These calculated values have been blurred a little, so none is exact.

This section concerns a N vacancy adjacent to As incorporated on the N sublattice (V_N–As_N) in gallium(III) nitride, whose metastable transition level above valence band (+3/+2) in approximate r2SCAN is 0.03 eV.
For diffusion of interstitial H in bixbyite indium(III) oxide (q = +1), the migration barrier (in all three dimensions) expected from approximate r2SCAN is 0.3 eV.
The approximate r²SCAN (Ansatz, on a learned potential's structure, coarse mesh) value of the segregation energy per defect for the Rh Σ19(331) GB with F_Rh at the loose site is about -2.1 eV.
Modelling vacancy-mediated Zr diffusion on the Pt sublattice in platinum with approximate r2SCAN, one finds that the activation energy of diffusion is 2.25 eV.
The approximate HSE06 value of the transition level below conduction band (+2/+1) for an O vacancy adjacent to Al incorporated on the Sn sublattice (V_O–Al_Sn) in rutile stannic oxide is about 2.86 eV.
The valence offset (film less substrate) for CuAlO2 (10-10) (P6_3/mmc) covered by ZnSiAs2 (100) (I-42d), according to approximate r²SCAN+rVV10 with HSE06 band edges, is 1.13 eV.
Here the electron barrier for the interface between VPd2 and InP (100) (remark: this method failed its lab check) is given by approximate r²SCAN with HSE06 band edges as 0.73 eV.
The entry for Ga- or In-site B at the In0.25Ga0.75N-on-GaN(0001) interface (2.85×10¹⁴ per cm²) records the approximate HSE06 shift of the band offsets (In0.25Ga0.75N less GaN) as -0.2 eV.
With the approximate r2SCAN functional, the vacancy formation energy for vacancy-mediated Pt diffusion on the Ir sublattice in iridium works out to about 1.28 eV.
For a system consisting of Sb on Ge's site next to a vacancy of Ge in rutile GeO2 (P42/mnm) (remark: the host may rearrange around Sb_Ge–v_Ge(0)), the approximate HSE06 transition level above valence band (0/-2) is 1.65 eV.
For reference, the approximate r2SCAN free energy of segregation to grain boundaries for tin in iridium at 800 K is -0.9 eV.
For Al- or Ga-site B at the Al0.25Ga0.75N-on-GaN(0001) interface (0.71×10¹⁴ per cm²), the segregation energy (from the interior of Al0.25Ga0.75N) expected from approximate r2SCAN is about 0.01 eV.
